These calculated values have been blurred a little, so none is exact

Q: What does approximate r2SCAN give for interstitial Co atoms in charge state +1 in orthorhombic Si2N2O (unpaired electrons: 2)?
A: The rate-limiting migration barrier (along [0 0 1]) is 0.5 eV.

Q: What does approximate r2SCAN give for interstitially diffusing Hf in the +2 charge state in Y2O3 (bixbyite)?
A: The migration enthalpy (in all three dimensions) is 2.17 eV.

Task: estimate the approximate r2SCAN result for interstitial Mo diffusion in C in Fd-3m (diamond-cubic, charge 0) (remark: At the highest saddle the closed shell isn't the lowest electronic state).
Answer: diffusion barrier (in all three dimensions) 4.25 eV

Task: estimate the approximate r2SCAN result for Mg migration by the interstitial mechanism in La2O3 in P-3m1 (hexagonal, charge +2) (remark: The lowest form's or the saddle's largest moves, in the smaller cell and then in HSE06, add up to over 0.8 Å, so HSE06's value is less sure).
Answer: hopping barrier for long-range diffusion (within the (0 0 1) plane) 1.01 eV

Task: estimate the approximate r2SCAN result for the interstitial Zn atom in the +2 charge state in tetragonal SrTiO3.
Answer: hopping barrier for long-range diffusion (in all three dimensions) 0.7 eV

Task: estimate the approximate HSE06 result for interstitial gallium diffusion in HfZrO4 in Pc (ordered ferroelectric, charge +3).
Answer: hopping barrier for long-range diffusion (along [1 0 0]) 1.63 eV

Q: What does approximate HSE06 give for diffusing Cl interstitials with charge +1 in CaF2 (fluorite-type)?
A: The migration barrier (in all three dimensions) is 0.86 eV.

Task: estimate the approximate HSE06 result for Ar_i^0 in bixbyite In2O3.
Answer: migration barrier (in all three dimensions) 2.95 eV

Task: estimate the approximate r2SCAN result for Ni on the Au site paired with a Au vacancy in fcc Au (remark: 2 of the search's elastic bands or relaxations gave no result, which could hide a lower path).
Answer: migration energy (in all three dimensions) 0.96 eV

Task: estimate the approximate r2SCAN result for interstitial Co atoms carrying total charge +2 in ZnS in F-43m (zinc-blende, unpaired electrons: 3).
Answer: activation energy for migration (in all three dimensions) 0.36 eV

Q: What does approximate r2SCAN give for W atom at an interstitial site in the +6 charge state in β-Ga2O3 (remark: r2SCAN's barrier changed by +0.30 eV from the smaller supercell to the larger, so it may not be converged in the cell's size; The r2SCAN search in 90 sites also met a path whose top is at only about 1.7 eV)?
A: The migration barrier (along [0 1 0]) is 2.13 eV.

Q: What does approximate HSE06 give for interstitial W carrying total charge +2 in HfO2 (monoclinic) (remark: The program warned of excitonic_instability at the lowest form or on the highest hop, so an electronic state may not be the lowest; At the highest saddle the closed shell isn't the lowest electronic state; If the spin changes on the way, to 2 unpaired electrons, the barrier in r2SCAN could be as low as 2.65 eV; If the spin changes on the way, to 2 unpaired electrons, the barrier in HSE06 could be as low as 2.78 eV)?
A: The rate-limiting migration barrier (along [1 0 1]) is 3.19 eV.

Q: What does approximate DFT-r2SCAN give for interstitial vanadium diffusion in θ-alumina (q=+2, unpaired electrons: 3) (remark: r2SCAN's barrier changed by +0.36 eV from the smaller supercell to the larger, so it may not be converged in the cell's size; By the program's test, r2SCAN's top is a crossing of two electronic states, and not a smooth saddle)?
A: The migration barrier (along [0 1 0]) is 0.63 eV.

Q: What does approximate HSE06 give for diffusing Ag interstitials with charge +2 in TiO2 in I41/amd (anatase, unpaired electrons: 1)?
A: The migration barrier (in all three dimensions) is 1.06 eV.

Task: estimate the approximate r2SCAN result for La in interstitial configuration in charge state +3 in AlAs in F-43m (zinc-blende) (remark: In r2SCAN a form with the displaced host atom further from the guest, or the host further rearranged, lies up to 0.2 eV below the lowest compact form).
Answer: migration barrier (in all three dimensions) 0.06 eV

Q: What does approximate r2SCAN give for mobile interstitial Mn carrying total charge +2 in β-Si3N4 (unpaired electrons: 5)?
A: The diffusion barrier (along [0 0 1]) is 0.45 eV.